Task: estimate the ML-r²SCAN+rVV10 result for 38.3P₂O₅–33.1ZrO₂–12Ta₂O₅–16.5TiO₂ glass (mol%) (remark: a learned potential made the glass).
Answer: density 4.0 g/cm³

Q: What does ML-DFT-r2SCAN give for amorphous Fe66Ta14B20 (remark: a learned potential made the glass)?
A: The density is 9.4 g/cm³.

Task: estimate the ML-r²SCAN+rVV10 result for amorphous Zn58Zr42 oxide (remark: a learned potential made the glass).
Answer: density 5.5 g/cm³

Q: What does ML-r²SCAN+rVV10 give for amorphous Sb28Bi25Se47 (remark: a learned potential made the glass)?
A: The density is 6.1 g/cm³.

Task: estimate the ML-DFT-r2SCAN result for amorphous Si44Fe41P15 (remark: a learned potential made the glass).
Answer: density 5.5 g/cm³

Task: estimate the ML-r²SCAN+rVV10 result for amorphous As57W20Zn19Ga4 oxide (remark: a learned potential made the glass).
Answer: density 4.8 g/cm³

Q: What does ML-r²SCAN+rVV10 give for In₇Lu₉₃ glass (remark: a learned potential made the glass)?
A: The density is 9.9 g/cm³.

Task: estimate the ML-r²SCAN+rVV10 result for Ta₁₄As₂₅Te₂₉In₃₂ glass (remark: a learned potential made the glass).
Answer: density 6.9 g/cm³

Task: estimate the ML-r²SCAN+rVV10 result for amorphous S59Ge41 oxide (remark: a learned potential made the glass).
Answer: density 3.3 g/cm³

Q: What does ML-r²SCAN+rVV10 give for Ge₃₀As₂₁Se₂₈Te₂₁ glass (remark: a learned potential made the glass)?
A: The density is 4.8 g/cm³.

Q: What does ML-r²SCAN+rVV10 give for Ge₁₅Ag₁₁Se₅₃S₂₁ glass (remark: a learned potential made the glass)?
A: The density is 4.4 g/cm³.

Q: What does ML-r²SCAN+rVV10 give for Si₀.₅₉Al₀.₃₂Zr₀.₀₉O₀.₇₁₈N₀.₇₄₈ glass (remark: a learned potential made the glass)?
A: The density is 3.2 g/cm³.

Task: estimate the ML-DFT-r2SCAN result for B₆₀Mg₂₈Sr₁₂ glass (remark: a learned potential made the glass).
Answer: density 2.9 g/cm³

Task: estimate the ML-r²SCAN+rVV10 result for As₇Se₉₃ glass (remark: a learned potential made the glass).
Answer: density 4.2 g/cm³

Q: What does ML-r²SCAN+rVV10 give for 60.9HfO₂–14.3Ta₂O₅–9.9P₂O₅–14.9SiO₂ glass (mol%) (remark: a learned potential made the glass)?
A: The density is 6.7 g/cm³.

Q: What does ML-r²SCAN+rVV10 give for amorphous Sc75Y17Pb8 oxide (remark: a learned potential made the glass)?
A: The density is 4.7 g/cm³.